# Predictions of a model fitted to DFT for real and hypothetical materials (not first-principles results)

melt-quenched amorphous 88Ga2O3·12Ta2O5 by ML-r2SCAN+rVV10 (remark: a learned potential made the glass) → density ρ 5.7 g cm⁻³
Ti3Ca on amorphous SiO2 by ML-r2SCAN (remark: a learned potential made the glass) → rigid work of separation 2.7 J/m^2
amorphous Al51Ca29Hf20 oxide by ML-r2SCAN (remark: a learned potential made the glass) → static relative permittivity 12
Dy9Ge6Se9N11 (space group P21) by ML-r2SCAN → optical dielectric constant 7.2
TiZrB4 (space group P6/mmm), (11-21) slab by an ML model of the study of adsorption in HSE06+D4 (starting from r2SCAN's structures) → CO adsorption energy (HSE06+D4) -2.1 eV
amorphous B47K24Si16Al13 oxide by ML-r2SCAN with HSE06's shift (remark: a learned potential made the glass; this method failed a lab check) → estimated E_Tauc 6.8 eV
film of Ga(010) on HfC(001) by ML-r2SCAN+rVV10 (remark: this method failed a lab check) → ideal work of separation 1.9 J/m^2
C7H7CdNi2O (space group P21) by ML-r2SCAN+rVV10 → m_e* 6 m₀
RhAuS2 (space group P63/mmc) by ML-r2SCAN → K_0 114 GPa
Nb13Si3 (space group Fm-3), (312) slab by ML-r2SCAN → surface energy per unit area 2.4 J/m^2
Bi2Au2Na (space group C2/m) by ML-r2SCAN+rVV10 → shear elastic modulus 14 GPa
film of Ir(111) on 4H-structured SiC(10−10) by ML-r2SCAN+rVV10 with HSE06 band edges → n-type SBH 1.9 eV
PrYGe6 (space group C2/m) by ML-r2SCAN → shear elastic modulus 44 GPa
Nb7V8As16Ru (space group P63mc) by ML-r2SCAN → K_0 139 GPa
MgAs2SnN4 (space group P-1), (011) slab, from the bulk band edges by ML-r2SCAN → ionization energy 5.0 eV
t-ZrO2(100)/M'-type GdTaO4(001) stack by ML-r2SCAN+rVV10 with HSE06 band edges (remark: 4f levels left out) → valence band offset of ZrO2 with respect to GdTaO4 0.5 eV